Estimated by a model fitted to DFT

We ran estimated HSE06 on Al on C's site next to N on C's site in 4H-SiC and found that its association energy for Al_C(0) + N_C(+1) → Al_C–N_C(+1) is 0.37 eV.
When a complex of Nb substituting for In and a F_i interstitial in bixbyite In2O3 (Ia-3) is calculated with ML-predicted HSE06, the binding energy, neutral complex from neutral partners is 2.63 eV.
When the W_Ga-Y_Ga complex in monoclinic Ga2O3 is calculated with estimated HSE06, the binding energy of the 0 complex is 0.07 eV.
We ran surrogate HSE06 on a complex of beryllium substituting for zirconium and nitrogen substituting for oxygen in HfZrO4 (Pc) (an ordered alloy) and found that its binding energy evaluated at the host's own trapped hole's level is 3.51 eV.